ML estimates for known or invented materials:

Ti₄Ga₅Ni₅GeB₇ [P1, no. 1]; ML-DFT-PBEsol; shear modulus of elasticity: 99 GPa
Pt₁₃Ge₂ (113) [P1̄, no. 2]; an ML model of the study of adsorption in HSE06 (starting from r²SCAN's structures); Ead of F using HSE06: 0.48 eV